Surrogate-model predictions for materials that may not exist.

As1 O9 Se1 V2 (No. 135); ML-r²SCAN+U and HSE06; clamped-ion dielectric permittivity ε(∞) 3.8